Within ML-r²SCAN+rVV10 with HSE06 band edges, P-62m CaAgP(10-10) on I4/mcm SrS2(001) is found to have a valence band offset of the film with respect to the substrate of 1.10 eV.

amorphous Si66La34 oxynitride with 18% N was studied in ML-DFT (r2SCAN) (remark: a learned potential made the glass), where its energy of formation equals -2.85 eV per atom.

Within ML-DFT (r2SCAN), Mo3Os/silicon(111) is found to have an interface energy E_int of 0.51 J m⁻².

Within ML-DFT (r2SCAN), the orthorhombic SnIn3Nb12 (0 0 1) surface [Pmmm, #47] is found to have a surface energy γ of 2.01 J m⁻².